Estimates, from a fitted model

# ML-estimated forbidden gap [eV]; ML-estimated formation enthalpy [eV/atom]; ML-estimated coefficient of thermal conductivity [W/(cm K)]; ML-estimated shear modulus [GPa]
AsOsSe: 1.0 -0.36 0.11 110
Cu₀.₅GeSr₁.₂₂₅Pb₀.₅₂₅S₄: 2.3 -1.1 0.0067 22
Ca₆Fe₀.₉Mn₀.₁N₅: 1.1 -1.0 0.043 38
Mo₀.₂Cr₀.₈TaO₄: 2.3 -2.8 0.041 110
Hf₀.₀₄Zr₀.₉₆Se₂: 1.1 -1.5 0.053 24
RbAsO₃: 4.9 -1.8 0.022 15
CsNd₀.₉Ce₀.₁ZnSe₃: 2.3 -1.6 0.0073 14
Rb₂Pd₀.₉W₀.₁Br₆ (Fm3̄m): 1.5 -1.2 0.0062 6.6
SnTeO: 0.9 -0.9 0.031 19
NaRh(MoO₃)₂: 0.65 -1.8 0.042 66
BaGa₄NiO₈: 3.6 -2.3 0.024 47
Na₂CdSn₀.₆Si₀.₄S₄: 2.7 -1.0 0.011 12
C₈H₄.₉₅K₀.₀₅O₅Zn: 3.5 -0.50 0.026 9
Ag₂Te₀.₉Se₀.₁S₃: 1.8 -0.11 0.0043 10
K₂HfGe₃O₉: 5.0 -2.4 0.025 40
Sb₂TeO₆: 3.4 -1.4 0.026 36
AgAl₅Ca₄In₄Se₁₈: 2.5 -1.2 0.0067 18
GaSi5AgSe12: 2.3 -0.55 0.009 14
YbTe0.4S0.6: 1.3 -2.1 0.018 36
Ag1.17Cu1.83PS4: 2.4 -0.35 0.0073 25
Ba₂Ce₂GeO₇: 3.0 -3.3 0.017 46
SrAg₂SnSe₃S: 1.4 -0.8 0.0045 15
Co3SiC6N6O8: 3.7 -0.78 0.037 20
Ag5BiS4: 1.1 -0.17 0.0023 13